# Values estimated by a neural network for known or invented materials (not first-principles results)

Within ML-r2SCAN+U+rVV10, Ni10Sn2Pd3Au6F48 (P-1) is found to have a hole effective mass of 13.6 m_0.

Si on P's site in AgP15 (P-1) was studied in ML-HSE06 hybrid DFT (remark: further charges may be stable), where its (−/0) charge transition level above the VBM equals 0.68 eV.

Sr4O3F2 (R-3m) (temperature: 300) was studied in ML-r2SCAN meta-GGA, where its average lattice thermal conductivity κL at room temperature without isotope scattering (Boltzmann transport equation, r2SCAN) equals 4.8 W/m-K.

Within ML-r2SCAN meta-GGA, La12Ti2GaSn24 (Pma2) is found to have a free-carrier plasma frequency of 2.26 eV.